Estimates for ideal, clean interfaces

Im-3m Fe(110) on P42/mnm SnO2(101) was studied in ML-estimated r2SCAN+rVV10 (remark: this method failed a lab check: work of separation), where its W$_{sep}$ equals 2.92 J m⁻².
a hexagonal Zr$_5$Ge$_3$ (10$\bar{1}$0)/cubic VFeSb (110) stack was studied in ML-estimated r2SCAN+rVV10 (remark: this method failed a lab check: work of separation), where its W$_{sep}$ equals 3.51 J m⁻².